Machine-learning estimates, not calculations

crystal; method; remark; work of separation [J/m²]
Pnnm PtO2(010) on P-3m1 La2O2S(01-11); estimated r2SCAN+rVV10; -; 0.93
hexagonal VB2(10-12) covered by tetragonal Sr2Nb5O9(001); estimated r2SCAN+rVV10; -; 2.88
cubic HfW2(100) covered by hexagonal Sr(0001); estimated r2SCAN+rVV10; -; 2.28
orthorhombic Ca3VN3(010) covered by hexagonal Na3As(0001); estimated r2SCAN+rVV10; -; 0.85
tetragonal Fe2B(001) covered by cubic Nb3Au(100); estimated r2SCAN+rVV10; -; 4.62
tetragonal AgGaS2(110) covered by tetragonal Ta3B2(100); estimated r2SCAN+rVV10; this method failed a lab check: work of separation; 2.73
cubic InTe(110) covered by hexagonal Nd(0001); estimated r2SCAN+rVV10; -; 1.85
tetragonal NbRu(110) covered by orthorhombic Cr3C2(001); estimated r2SCAN+rVV10; -; 5.32